About these data: all values are estimated by a machine-learned model of the named method and are neither calculated nor measured. Some random noise has been added.

For the TiAl(101)/BeAl2O4(101) (olivine structure) stack with 11.5 atoms of H per square nanometre between the layers (remark: this method failed a lab check: a work of adhesion's change between two substrates), we find the estimated r2SCAN+rVV10 relaxed work of separation (cost per unit area of detaching the film, with the impurity on the more favourable face) to be 0.9 J/m2.
Estimated work of separation (relaxed, with the impurity staying on whichever surface gives the lower energy) for the AgMg(110)/CuAl2-type W2B(101) stack with 6.6e14 N atoms per square centimetre between the layers (remark: not checked against measurements) (estimated r2SCAN): 1.8 J/m2.
System: V-ended SrVO3(001) (cubic perovskite structure) coated with Mo(110), with B at a dose of 1.0e15 cm^-2 at the boundary (remark: this method has passed no lab check, and failed one on pairs that react); functional: estimated r2SCAN+rVV10; relaxed adhesion energy (work per area to split the interface, minimized over which surface keeps the impurity): about 2.18 J/m2.
Estimated r2SCAN predicts the relaxed separation energy per unit area for the Rh(111)/antifluorite-type Li2O(111) boundary decorated with a sheet density of 3.7e14 Ti atoms per cm² (remark: not checked against measurements) to be 1.8 J/m².
Result for the Pb(111)-on-ruthenium diboride-type RuB2(110) interface carrying H at 13.7 atoms per nm² (remark: not checked against measurements), estimated r2SCAN level, film-substrate work of separation (including relaxation, with the impurity remaining on the surface where it is more stable): 0.1 J/m².
What does estimated r2SCAN+rVV10 give for the work of separation (relaxed, with the impurity staying on whichever surface gives the lower energy) of a film of Mo(110) on Ni2Si(100) (Co2Si structure) with O at 12.9 atoms per nm² at the interface (remark: this method has passed no lab check, and failed one on pairs that react)? 1.3 J/m².
Note that the estimated r2SCAN work of adhesion (energy per area to part the interface into relaxed surfaces, leaving the impurity where the energy is lower) for the Ag(001)/C40-type TaSi2(11-21) stack with an amount of B equivalent to 0.47 ML between the layers (remark: not checked against measurements) is 1.6 J/m2.
The estimated r2SCAN+rVV10 work of separation (relaxed separated slabs minus the joined interface, per unit area, with the impurity on its preferred side) for a film of Pd(001) on rutile-type IrO2(110) with 8.0 atoms/nm² of P at the interface (remark: this method has passed no lab check, and failed one on pairs that react) is about 2.6 J/m2.
Estimated r2SCAN+rVV10 | the Sn(100)/MoO2(010) (tugarinovite structure) junction incorporating C at a dose of 1.0e15 cm^-2 (remark: this method has passed no lab check, and failed one on pairs that react) | interfacial work of separation (both surfaces relaxed, impurity retained by the one that binds it more strongly) | 0.53 J/m²
Method: estimated r2SCAN+rVV10; property: relaxed separation work; structure: the NiAl(110)/γ-LiAlO2-type LiAlO2(100) interface with 1/4 ML of O (remark: this method failed a lab check: a work of adhesion's change between two substrates); value: 0.72 J/m².
With estimated r2SCAN, the relaxed interfacial work of separation for the W(110)/ζ-Fe2N-type V2C(111) stack with H at 11.2 atoms per nm² between the layers (remark: not checked against measurements) is 2.7 J/m2.
In this work, the work of separation for Bi(0001) bonded to SiO2(110) (rutile structure) with H at an areal density of 7.1 nm^-2 in between (remark: this method failed a lab check: a work of adhesion's change between two substrates) at the estimated r2SCAN+rVV10 level is about 0.3 J/m2.
Next is the Nb(110)/Si-ended X1 oxyorthosilicate-type La2SiO5(010) interface with B at 0.94 monolayer coverage (remark: this method failed a lab check: a work of adhesion's change between two substrates), where estimated r2SCAN+rVV10 puts the interfacial work of separation (both surfaces relaxed, impurity retained by the one that binds it more strongly) at 1.1 J/m2.
